Approximate values: calculated results with some random noise added.

Method: approximate r2SCAN with HSE06 band edges; property: hole Schottky barrier; structure: the MnSi/GaN(10-10) metal-semiconductor junction (remark: this method failed its lab check); value: about 2.36 eV.
Note that the approximate r2SCAN with HSE06 band edges hole Schottky barrier for the TaNi2/6H-SiC(0001) metal-semiconductor junction (remark: this method failed its lab check) is 1.88 eV.
For reference, the approximate r2SCAN with HSE06 band edges hole Schottky barrier for the YTe/SiGe(110) metal-semiconductor junction (remark: this method failed its lab check) is about 0.5 eV.
For crystalline ZrC deposited on amorphous Al2O3, with 2 O/nm² at the interface (remark: a learned potential made the glass; doubtful), approximate r2SCAN with HSE06 band edges gives the hole Schottky barrier as about 4.88 eV.
For the hole Schottky barrier for MoIr on H-terminated diamond(111) (remark: this method failed its lab check), the approximate r2SCAN with HSE06 band edges value is 1.13 eV.
Method: approximate r2SCAN with HSE06 band edges; property: hole Schottky barrier; structure: YB2 on β-Ga2O3(100) (remark: this method failed its lab check); value: 4.0 eV.
This section concerns Fm-3m Rh2P(111) on P63/mmc CaIn2P2(0001) (remark: this method failed a lab check: a barrier's change between two metals on one substrate), whose hole Schottky barrier in approximate r2SCAN+rVV10 with HSE06 band edges is 0.3 eV.
Modelling CaAl2 on AlN(0001) (remark: this method failed its lab check) with approximate r2SCAN with HSE06 band edges, one finds that the hole Schottky barrier is 3.26 eV.
If approximate r2SCAN+rVV10 with HSE06 band edges is used for Hf3Si2(100) on a GaAs(100) substrate (remark: this method failed a lab check: a barrier's change between two metals on one substrate), the resulting hole Schottky barrier is about 0.40 eV.
With the approximate r2SCAN+rVV10 with HSE06 band edges functional, the hole Schottky barrier for the 1L-α-In2Se3 (tetrahedral In down)/Ta(110) interface (remark: the sheet didn't stay whole; this method failed a lab check: a barrier's change between two contacts, against spectra) works out to 1.5 eV.
The table lists the approximate r2SCAN with HSE06 band edges hole Schottky barrier for NiZr deposited on amorphous ZrO2 (remark: a learned potential made the glass; doubtful) as 3.72 eV.
Note that the approximate r2SCAN+rVV10 with HSE06 band edges hole Schottky barrier for Cu3Al(001) on a LiB3O5(210) substrate (remark: this method failed a lab check: a barrier's change between two metals on one substrate) is about 5.66 eV.
When monolayer MoSe2 on Ti2CCl2 (remark: this method failed a lab check: a barrier's change between two contacts, against spectra) is treated with approximate r2SCAN+rVV10 with HSE06 band edges, the hole Schottky barrier is 1.02 eV.
Entry for Ni3P(101) on a SrCaSi(100) substrate (remark: this method failed a lab check: a barrier's change between two metals on one substrate): approximate r2SCAN+rVV10 with HSE06 band edges hole Schottky barrier = 0.2 eV.
Estimated hole Schottky barrier for CoSi2(110) on an InAs(110) substrate (remark: this method failed a lab check: a barrier's change between two metals on one substrate) (approximate r2SCAN+rVV10 with HSE06 band edges): 0.2 eV.
For PdSi on Si(110), with segregated W (remark: this method failed its lab check), the approximate r2SCAN with HSE06 band edges hole Schottky barrier is about 0.71 eV.
Modelling YRh on 3C-SiC(110) (remark: this method failed its lab check) with approximate r2SCAN with HSE06 band edges, one finds that the hole Schottky barrier is 1.58 eV.
